Rough figures, taken from calculations and perturbed at random

- monoclinic HfO2 [P21/c], Ba on Hf's site next to C on O's site: approximate HSE06 (remark: Ba_Hf–C_O(-2) has rearranged away from the named sites; the host may rearrange around Ba_Hf–C_O(-2)) charge-state transition level (-4/-2) referenced to the VBM 5.07 eV